# Estimates from a network trained on simulations for real and hypothetical materials (not simulated directly)

(010) K2Cs2IrO4 surface (space group P21/c, #14), from the bulk band edges by ML-r2SCAN meta-GGA → IP 2.6 eV
PdBi2 (space group C2/m, #12) by ML-r2SCAN+rVV10 → shear modulus 18 GPa
Mg3Ir2Au (space group Cmmm, #65) by ML-r2SCAN meta-GGA → shear modulus 72 GPa
(01-18) Cu3InCr8S16 surface (space group R3m, #160) by ML-DFT (PBEsol) → specific surface energy 0.8 J/m^2
W3C2 (space group P63/mcm, #193) by ML-r2SCAN meta-GGA → shear modulus 182 GPa
Ag2Au (space group I4/mmm, #139) by ML-r2SCAN meta-GGA → shear modulus 27 GPa
(401) Hg2CdIn2Se5 surface (space group C2221, #20) by ML-r2SCAN meta-GGA → specific surface energy 0.3 J/m^2
ZnTeO4 (space group P2/c, #13) by ML-r2SCAN meta-GGA → isotope-pure κph at T = 300 K, averaged over directions (BTE, r2SCAN) 6 W/mK